Neural-network predictions for possibly hypothetical materials (not first-principles results).

With ML-r²SCAN, we obtain for amorphous Mo₆₃W₃₇ (remark: a learned potential made the glass; the modulus is about 15% above a fully relaxed glass's) a Young's modulus of 193 GPa.